Estimates, from a fitted model

If I recall correctly, ClF has an ML-estimated formation enthalpy of -0.55 eV/atom.

If I recall correctly, YB has an ML-estimated formation enthalpy of -0.59 eV/atom.

If I recall correctly, LiBr₀.₉F₀.₁ has an ML-estimated E_g of 7.99 electronvolts.

If I recall correctly, hexagonal RbHgSb (P6₃/mmc) has an ML-estimated E_g of 0.06 electronvolts.

If I recall correctly, HgSnAs₂ has an ML-estimated Debye temperature of 220 K.

If I recall correctly, LaAgGeS4 has an ML-estimated E_g of 2.92 electronvolts.

If I recall correctly, Cs₃Li₂SiSbS₇ has an ML-estimated formation enthalpy of -1.31 eV/atom.

If I recall correctly, ClPrS has an ML-estimated formation enthalpy of -2.55 eV/atom.

If I recall correctly, Pb₀.₉₈Ge₀.₀₂F₄ has an ML-estimated E_g of 3.86 electronvolts.

If I recall correctly, Sr2PrNO6 has an ML-estimated static dielectric constant of 14.0.

If I recall correctly, DyReB₄ has an ML-estimated Debye temperature of 650 K.

If I recall correctly, monoclinic Sb₄Al₃O₁₆ (C2/m) has an ML-estimated highest zone-center phonon frequency of 880 cm⁻¹.

If I recall correctly, ZnIn2Te1.06Se2.94 has an ML-estimated E_g of 1.51 electronvolts.

If I recall correctly, tetragonal BaCuInP₂ (I4/mmm) has an ML-estimated lattice parameter c of 20.10 Å.

If I recall correctly, ClCo₂ has an ML-estimated Young's modulus of 57 gigapascals.

If I recall correctly, hexagonal CeFe₄B (P6/mmm) has an ML-estimated a-axis length of 0.720 nm.